Estimates from a network trained on simulations for known or invented materials (not first-principles results)

1. SrCa8H2O11 (P4/ncc), Ca migration by the interstitial mechanism, charge: 2, path: the easiest: ML-r2SCAN on a learned potential's paths activation energy for migration 0.86 eV
2. KBePO₄ (Pna2₁), migration of the oxygen vacancy, ion charge: -2, path: the easiest: ML-r2SCAN on a learned potential's paths activation energy for migration 0.62 eV
3. K₄MgP₁₄ (C2/c), migration of the magnesium vacancy, ion charge: 3, path: the easiest: ML-r2SCAN on a learned potential's paths activation energy for migration 1.39 eV
4. Ag₃AsO₄ (P4̄3n), migration of the silver vacancy, ion charge: 1, path: the easiest: ML-r2SCAN on a learned potential's paths activation energy for migration 0.05 eV
5. PrPd₂O₄ (I4₁/a), migration of the oxygen vacancy, path: the easiest: ML-r2SCAN on a learned potential's paths activation energy for migration 1.26 eV
6. Ca5GeP2 (P32), Ge migration by the interstitial mechanism, charge: 3, path: the easiest: ML-HSE06 on a learned potential's paths activation energy for migration 0.83 eV
7. MnCu₃ (Pm3̄m), migration of the copper vacancy, path: the easiest: ML-r2SCAN on a learned potential's paths activation energy for migration 0.66 eV
8. ScIn₂₈Ga₃O₄₈ (P1̄), migration of the indium vacancy, ion charge: 2, path: the easiest: ML-r2SCAN on a learned potential's paths activation energy for migration 2.04 eV
9. cubic Tl₂O₃, migration of the oxygen vacancy, ion charge: -2, path: the easiest: ML-r2SCAN on a learned potential's paths activation energy for migration 0.64 eV
10. YZrO₂N (C2/m), migration of the zirconium vacancy, ion charge: 2, path: the easiest: ML-HSE06 on a learned potential's paths activation energy for migration 2.54 eV
11. FeGaSi (P4/nmm), Ga migration by the interstitial mechanism, path: the easiest: ML-r2SCAN on a learned potential's paths activation energy for migration 0.48 eV
12. AlSb (Pn3̄m), migration of the aluminum vacancy, ion charge: 3, path: the easiest: ML-r2SCAN on a learned potential's paths activation energy for migration 0.83 eV